A fitted model's guesses for possibly hypothetical materials:

At the ML-r²SCAN with HSE06 band edges level, LaCu2 on SiGe(001) (remark: this method failed a lab check) shows an n-type Schottky barrier of 0.37 eV. At the ML-r²SCAN with HSE06 band edges level, Ga$_2$AsSb(001) covered by MoIr$_3$ (remark: this method failed a lab check) shows an n-type Schottky barrier of 0.15 eV. At the ML-r²SCAN with HSE06 band edges level, AlN(0001) covered by AuPb$_3$ (remark: this method failed a lab check) shows an n-type Schottky barrier of 2.10 eV. According to ML-r²SCAN with HSE06 band edges, 4H-SiC(0001) covered by AuCu$_3$ (remark: this method failed a lab check) has an n-type Schottky barrier of 1.63 eV.